# Values estimated by a neural network for materials that may not exist

* Cu₂HfTeSeS (C2/m, no. 12): ML-r²SCAN CBM effective mass 0.77 m_0
* Sn₂Pt₃MnSe₆ (P3̄m1, no. 164): ML-HSE06 estimated energy band gap 0.00 eV
* rock salt-type CaO(001)/Ga(010) interface: ML-r²SCAN+rVV10 (remark: this method failed a lab check) ideal work of separation (W_sep) 0.66 J/m^2
* Ir₂V₃(0001) (P3̄m1, no. 164): an ML model of the study of adsorption in HSE06+D4 (starting from r²SCAN's structures) E_ads(S) from HSE06+D4 -2.43 eV
* Hf₃O₅(001) (C2/m, no. 12): ML-r²SCAN γ_surf 1.16 J/m^2
* Sn₃TeS₅(0001) (P3m1, no. 156): ML-r²SCAN E_ads(H) from r2SCAN 0.45 eV
* ordered Zn₀.₂₅Mg₀.₇₅CO₃ (R32, no. 155), Zn and Mg on each other's sites, charge: 0: ML-r²SCAN formation energy of a close antisite pair 0.12 eV
* MgBe₈P₆ (P2/m, no. 10): ML-HSE06 estimated energy band gap 1.21 eV
* HfV7 (Fm-3m): ML-r²SCAN E_form 0.08 eV atom⁻¹
* amorphous In61Ge20Sn13W6 oxide: ML-r²SCAN+rVV10 (remark: a learned potential made the glass) ΔE_form -1.81 eV atom⁻¹
* NaZn(CO₃)(OAg) (Pmn2₁, no. 31), neutral Ag vacancy defect, Ag-rich limit: ML-r²SCAN formation enthalpy 0.85 eV
* La₂AgIn(110) (Fm3̄m, no. 225): ML-r²SCAN γ_surf 0.80 J/m^2